# Surrogate-model predictions for possibly hypothetical materials

LaScPt2Ga4 [Amm2]
functional: ML-DFT (r2SCAN)
ωp: 3.92 eV